Estimated by a model fitted to DFT

| Crystal | Symmetry | System | Method | Result |
|---|---|---|---|---|
| β-Ga2O3 | - | As substituting for O next to a Cl interstitial | estimated HSE06 | binding energy (positive if they attract) (As_O(+3) + Cl_i(+1) → As_O–Cl_i(+4)) -0.04 eV |
| diamond-cubic Ge | Fd-3m | Hf on Ge's site next to interstitial H | ML-predicted HSE06 | charge-conserving binding energy for Hf_Ge(0) + H_i(-1) → Hf_Ge–H_i(-1) 0.52 eV |
| monoclinic HfO2 | P21/c | nearest-neighbour pair of Br occupying one O site and a vacant O site | ML-HSE06 | binding energy, neutral complex from neutral partners 0.91 eV |
| 3C-SiC | - | Ge on the C site paired with Ge in place of one Si atom | ML-estimated HSE06 | stabilization energy of the pair in Ge_C(0) + Ge_Si(0) → Ge_C–Ge_Si(0) -0.13 eV |
| α-Al2O3 | - | Ca_Al substitutional defect adjacent to substitutional In on the Al site | ML-estimated HSE06 | binding energy (positive if they attract) (between neutral defects) 0.15 eV |
| diamond cubic Si | - | substitutional Sb dopant neighboring vanadium at an interstitial site | ML-predicted hybrid DFT (HSE06) | pairing energy (positive means attraction) for neutral pair from neutral constituents 0.34 eV |
| Hf0.5Zr0.5O2 in hafnia's polar orthorhombic form, with Hf and Zr in alternate (001) planes | - | single Zr vacancy as a nearest neighbour of substitutional W on the Hf site | ML-estimated HSE06 | defect-pair binding energy for W_Hf(+2) + v_Zr(-4) → W_Hf–v_Zr(-2) 1.95 eV |
| 2H-MoS2 | - | Y_Mo-Cr_i pair | ML-predicted HSE06 | binding energy associated with Y_Mo(-2) + Cr_i(+1) → Y_Mo–Cr_i(-1) 1.39 eV |
| α-quartz SiO2 | - | interstitial Li next to interstitial Li | estimated HSE06 | Fermi-level-dependent binding energy at the conduction band's bottom 0.38 eV |
| alpha-quartz GeO2 | P3121 | S_O substitution next to a potassium interstitial | estimated HSE06 | association energy for S_O(0) + K_i(-1) → S_O–K_i(-1) 0.51 eV |